Output of a DFT surrogate for real and hypothetical materials.

When TiFeCoIn (#216) is calculated with ML-r2SCAN, the plasma frequency is 2.38 eV.